These calculated values have been blurred a little, so none is exact

Rh [Fm-3m, No. 225], V(Rh)-mediated Mg(Rh) diffusion, fcc
functional: approximate r2SCAN
migration barrier (in all three dimensions): 2.24 eV